{"formula": "BaCaCuO₃", "sg": "P1̄", "case": "at a temperature of 300 K", "xc": "ML-r2SCAN meta-GGA", "cutoff frequency for 50% of the phonon heat transport [cm^-1]": 55.3}
{"formula": "film of Ag₃Sn(100) (Pmmn) on Pt₂Si(101) (I4/mmm)", "xc": "ML-r2SCAN+rVV10", "CPD [eV]": -0.49}
{"formula": "Hf₆NiGe₂", "sg": "P6̄2m", "xc": "ML-r2SCAN meta-GGA", "transport spin polarisation [%]": 15}
{"formula": "Ga2Rb9B4O24", "sg": "P1", "xc": "ML-r2SCAN+U shifted to the HSE06 gap", "589 nm refractive index": 1.59}